Estimated by a model fitted to DFT

## Al(001)/Re-ended ReB2(0001) stack
ML-r2SCAN+rVV10 results
remark: this method has passed no lab check, and failed one on pairs that react
work of separation: 4.53 J/m²

## I4/mmm Ba4As2O(001) on Pnma Sr3SiO(010)
ML-r2SCAN+rVV10 results
work of separation: 1 J/m²